Rough figures, taken from calculations and perturbed at random.

For the W_sep (unrelaxed) for crystalline IrZn in contact with amorphous HfO2, interfacial oxygen 7 nm⁻² (remark: a learned potential made the glass), the approximate r2SCAN value is 2.87 J m-2.
Within approximate HSE06 with spin–orbit coupling, the VBM of Al0.875Ga0.125As0.5Sb0.5 relative to In0.25Al0.75As0.6875Sb0.3125 for Al0.875Ga0.125As0.5Sb0.5/In0.25Al0.75As0.6875Sb0.3125 on InP(001) comes to -0.05 eV.
The approximate r²SCAN (VASP, relaxed) electron SBH shift for a-Ti0.33Si0.67/Si interface model 4 with Sn_Si in plane 5 (site 4, 4 Si in the first shell) is about 0.0 eV.
[approximate HSE06] The metastable (+3/+2) thermodynamic transition level below the conduction band edge for a defect pair of the O vacancy and a H interstitial in monoclinic ZrO2 (P21/c) is 1.91 eV.
According to approximate r²SCAN+rVV10 with HSE06 band edges, the VBM of ZrSeS relative to Mo0.5W0.5Te2 for 1L-Mo0.5W0.5Te2/1L-ZrSeS (remark: unreliable, as it has next to no gap; this method failed a lab check: barrier for holes) equals about -1.4 eV.
